Ca4In(SH)S5 in Cm, In on Ca's site by ML-HSE06 hybrid DFT (remark: further charges may be stable) → transition level above valence band (+1/0) 2.07 eV
tetragonal Cd2SnSiAs4 in #82, Ba-for-Cd substitution by ML-r2SCAN+rVV10 with HSE06 band edges (remark: further charges may be stable) → transition level above valence band (+1/0) 0.05 eV
hexagonal CdTe in #181, Er-for-Cd substitution by ML-HSE06 hybrid DFT (remark: further charges may be stable; 4f levels left out) → transition level above valence band (+1/0) 0.92 eV
orthorhombic BaSiN2 in #64, Ce-for-Ba substitution by ML-r2SCAN with HSE06 band edges (remark: further charges may be stable) → transition level above valence band (+1/0) 3.12 eV
rhombohedral Li4BaP2 in #166, S-for-P substitution by ML-r2SCAN with HSE06 band edges (remark: further charges may be stable) → transition level above valence band (+1/0) 1.42 eV
monoclinic CuInZrSe3 in #11, native Se interstitial by ML-r2SCAN+rVV10 with HSE06 band edges (remark: further charges may be stable) → transition level above valence band (+1/0) 0.16 eV
cubic Y3Ga5O12 in #230, Si-for-Ga substitution by ML-r2SCAN with HSE06 band edges (remark: further charges may be stable) → transition level above valence band (+1/0) 5.32 eV
CaAgAsO4 in Cmcm, Ca on Ag's site by ML-r2SCAN with HSE06 band edges (remark: further charges may be stable) → transition level above valence band (+1/0) 3.08 eV
tetragonal Ga2SiTe in #122, antisite Te on the Ga sublattice by ML-DD-RSH-CAM (remark: further charges may be stable) → transition level above valence band (+1/0) 0.22 eV
monoclinic GeSi2As3 in #12, Te-for-As substitution by ML-r2SCAN+rVV10 with HSE06 band edges (remark: further charges may be stable) → transition level above valence band (+1/0) 1.14 eV
Mg2VN3 in Cmc21, Al on Mg's site by ML-r2SCAN with HSE06 band edges (remark: further charges may be stable) → transition level above valence band (+1/0) 2.56 eV
monoclinic Cu2CdSiSeS3 in #8, Sr-for-Cu substitution by ML-r2SCAN with HSE06 band edges (remark: further charges may be stable) → transition level above valence band (+1/0) 2.07 eV